{"formula": "SrCuFeO3", "sg": "Cmce, orthorhombic", "case": "(001) face", "xc": "ML-DFT (r2SCAN)", "IP [eV]": 4.03}
{"formula": "Sr2HfThO6", "sg": "Fm-3m, cubic", "case": "(311) face", "xc": "ML-DFT (r2SCAN)", "IP [eV]": 4.44}
{"formula": "Ta2Pd3S8", "sg": "Pbam", "case": "(110) surface", "xc": "ML-DFT (r2SCAN)", "IP [eV]": 5.73}
{"formula": "LiBaGa3N4", "sg": "P2/m, monoclinic", "case": "(001) face", "xc": "ML-DFT (r2SCAN)", "IP [eV]": 1.82}
{"formula": "AgNbTeO6", "sg": "P312, trigonal", "case": "(0001) face", "xc": "ML-DFT (r2SCAN)", "IP [eV]": 6.08}
{"formula": "LiBaBiMoO6", "sg": "P21/m, monoclinic", "case": "(20-1) face", "xc": "ML-DFT (r2SCAN)", "IP [eV]": 5.62}
{"formula": "Bi2SiTe4", "sg": "R-3m, rhombohedral", "case": "(01-12) face", "xc": "ML-DFT (r2SCAN)", "IP [eV]": 4.86}
{"formula": "HgWO4", "sg": "C2/c, monoclinic", "case": "(111) face", "xc": "ML-r²SCAN+U", "IP [eV]": 7.83}
{"formula": "ordered K0.75Rb0.25ErO2", "sg": "P42/m, tetragonal", "case": "(101) face", "xc": "ML-DFT (r2SCAN)", "remark": "4f levels left out", "IP [eV]": 3.65}
{"formula": "MgAl3PTe4", "sg": "P1, triclinic", "case": "(010) face", "xc": "ML-DFT (r2SCAN)", "IP [eV]": 5.63}
{"formula": "GeMo2O8", "sg": "P2/c", "case": "(011) surface", "xc": "ML-DFT (r2SCAN)", "IP [eV]": 8.93}
{"formula": "SrCuF4", "sg": "I4/mcm, tetragonal", "case": "(101) face", "xc": "ML-r²SCAN+U+rVV10", "IP [eV]": 7.02}
{"formula": "La2HfO5", "sg": "Pnma, orthorhombic", "case": "(013) face", "xc": "ML-r²SCAN+rVV10", "IP [eV]": 5.81}
{"formula": "Ag2ZnSiSe3S", "sg": "Pmn21", "case": "(010) surface", "xc": "ML-DFT (r2SCAN)", "IP [eV]": 5.28}
{"formula": "SiTeSe", "sg": "I212121, orthorhombic", "case": "(110) face", "xc": "ML-r²SCAN+rVV10", "IP [eV]": 5.64}
{"formula": "ordered Hf0.25Ti0.75O2", "sg": "P2/c, monoclinic", "case": "(010) face", "xc": "ML-r²SCAN+rVV10", "IP [eV]": 8.01}
{"formula": "CF3", "sg": "P63mc, hexagonal", "case": "(10-10) face", "xc": "ML-DFT (r2SCAN)", "IP [eV]": 9.45}
{"formula": "BaTe", "sg": "Fm-3m, cubic", "case": "(100) face", "xc": "ML-r²SCAN+rVV10", "IP [eV]": 4.53}
{"formula": "Cs2ZrTe3", "sg": "I41, tetragonal", "case": "(120) face", "xc": "ML-r²SCAN+rVV10", "IP [eV]": 4.04}
{"formula": "Pb3Mg5F16", "sg": "P21/c, monoclinic", "case": "(31-1) face", "xc": "ML-r²SCAN+rVV10", "IP [eV]": 7.53}
{"formula": "Mg2CdSe3", "sg": "Cc, monoclinic", "case": "(010) face", "xc": "ML-DFT (r2SCAN)", "IP [eV]": 6.43}
{"formula": "Sr2C2O", "sg": "Pnma", "case": "(110) surface", "xc": "ML-DFT (r2SCAN)", "IP [eV]": 3.90}
{"formula": "Ca12Ge4As6PbO13", "sg": "P-1, triclinic", "case": "(211) face", "xc": "ML-DFT (r2SCAN)", "IP [eV]": 3.75}
{"formula": "NaNb3Ag2O9", "sg": "Pmn21", "case": "(010) surface", "xc": "ML-DFT (r2SCAN)", "IP [eV]": 6.20}